Surrogate-model predictions

{"compound": "NbB(111)–Pd(111) interface", "method": "ML-r²SCAN+rVV10", "remark": "this method has passed no lab check, and failed one on pairs that react", "ideal work of separation (W_sep) [J/m²]": 4.5}
{"compound": "Pm-3n Mo3Ga(100) on P63/mmc NiAs(10-10)", "method": "ML-r²SCAN+rVV10", "separation work [J/m²]": 3.33}
{"compound": "film of Cmcm Fe3Al2Si4(010) on Pna2_1 CdP2(100)", "method": "ML-r²SCAN+rVV10", "remark": "this method failed a lab check: work of separation", "separation work [J/m²]": 1.34}
{"compound": "film of Fm-3m Co(111) on Pbcn FeAl3Si2(001)", "method": "ML-r²SCAN+rVV10", "separation work [J/m²]": 3.75}
{"compound": "Fm-3m Pb(100) on Fddd TiSi2(111)", "method": "ML-r²SCAN+rVV10", "separation work [J/m²]": 1.15}
{"compound": "film of P6_3/mmc CuS(0001) on P-3m1 ZrS2(0001)", "method": "ML-r²SCAN+rVV10", "remark": "this method failed a lab check: work of separation", "separation work [J/m²]": 1.13}
{"compound": "film of I-4 Cu2ZnSnSe4(100) on F-43m AlAs(100)", "method": "ML-r²SCAN+rVV10", "separation work [J/m²]": 2.25}
{"compound": "film of Pm-3m CoAl(110) on Pm-3m PrCd(111)", "method": "ML-r²SCAN+rVV10", "separation work [J/m²]": 2.46}